Learned estimates of DFT results for known or invented materials.

Crystal; Symmetry; Theory; Result
Ga4Sc2O9; No. 165; ML-HSE06; ε∞ 4.0
CaMg(SO4)2; P-3m1; ML-HSE06; ε∞ 2.4
Zr5Al2O13; No. 2; ML-r2SCAN; high-frequency dielectric constant ε∞ (r2SCAN) 4.4
rhenium dioxide trifluoride; No. 14; ML-r2SCAN and r2SCAN+rVV10; ε∞ 2.8
Al2Si5C5N2; No. 160; ML-r2SCAN; high-frequency dielectric constant ε∞ (r2SCAN) 6.0
Ni2NaO4; No. 10; ML-r2SCAN; ε∞ 6.4
Be2Mg2CuP3; Pbcn; ML-r2SCAN; ε∞ 11
lead orthosilicate; No. 2; ML-HSE06; ε∞ 4.1
Cs2CdCr4O14·2H2O; No. 2; ML-r2SCAN; ε∞ 2.9
Rb2HfAg2GeF12; R3m; ML-HSE06; ε∞ 2.1
Ag2Tl2GeO4; No. 42; ML-r2SCAN; high-frequency dielectric constant ε∞ (r2SCAN) 5.7
ErLaB2O6; No. 148; ML-r2SCAN; high-frequency dielectric constant ε∞ (r2SCAN) 3.4
ordered Mg0.25Cd0.75O; No. 7; ML-r2SCAN; ε∞ 4.7
Sr5GeP2; No. 62; ML-B3LYP; ε∞ 9
BeNd2O4; No. 139; ML-HSE06; ε∞ 4.3
TbNaO2; No. 141; ML-r2SCAN; ε∞ 3.5